# Approximate values from a learned model for real and hypothetical materials (not calculations)

crystal, space group, case, theory, remark, result
AlAs0.75Sb0.25/GaP on Ge(110), -, -, ML-HSE06 + spin-orbit coupling, this method failed a lab check, valence band lineup (AlAs₀.₇₅Sb₀.₂₅ measured from GaP) 0.3 eV
Tl₂CdSiS₄, "I4̄2m, no. 121", at 300 K, ML-r2SCAN, -, isotopically pure κph 0.6 W m⁻¹ K⁻¹